Rough figures, taken from calculations and perturbed at random

monoclinic ZrO2, Al-on-Zr substitution paired with Ge on the Zr sublattice at nearest-neighbour distance by approximate HSE06 (remark: the host may rearrange around Al_Zr–Ge_Zr(+1); the host may rearrange around Al_Zr–Ge_Zr(+2)) → +2/+1 ionization level above the VBM 0.8 eV